Machine-learning estimates, not calculations

bixbyite In2O3, complex of a S_O substitution and a N_i interstitial; ML-HSE06 (remark: shallow levels aren't counted); ε(+3/+1) referenced to the valence band edge 1.54 eV